Estimates, from a fitted model

Columns: ML-estimated energy gap [electron volts]; ML-estimated Debye characteristic temperature [K]
LiFeSe$_{2}$, 0.64 220
Cs$_{2}$Re$_{3}$S$_{3.6}$Se$_{0.4}$I$_{3}$ (P2$_{1}$/c, #14), 1.68 120
In$_{0.1}$Al$_{0.9}$P, 2.46 480
Cs2Cd0.12Hg5.88S7, 1.62 150
CaTi$_{0.7}$Zr$_{0.3}$O$_{3}$, 3.46 620
Ag3Co3NdC12N13, 3.85 220
CsNd$_{2}$LiSe$_{4}$, 2.60 210
ScBi$_{25}$O$_{39}$, 3.05 230
Na$_{3}$Nb$_{9}$Te$_{4}$O$_{32}$, 3.38 380
La$_{2}$CoTeO$_{6}$, 2.27 330
SrGa$_{2}$GeS$_{6}$, 3.24 280
LaAgO$_{2}$, 3.60 250
Sr$_{1.86}$Y$_{0.14}$FeSbO$_{6}$, 2.37 480
Ca$_{3}$Ag$_{2}$Ge$_{2}$S$_{8}$, 2.71 280
Ge$_{0.2}$Sn$_{0.8}$O$_{2}$, 3.82 560
Fe$_{0.92}$Zn$_{0.08}$Te$_{0.92}$, 0.61 190